Properties predicted by machine learning for materials that may not exist (not first-principles results):

Compound; Functional; Remark; Equilibrium contact angle [deg]
C49-structured TiSi2(001)–Pd(111) interface; ML-r2SCAN+rVV10; this method failed a lab check; 0
Ta-terminated tungsten carbide-structured TaN(0001)–AgMg(110) interface; ML-r2SCAN+rVV10; this method failed a lab check; 0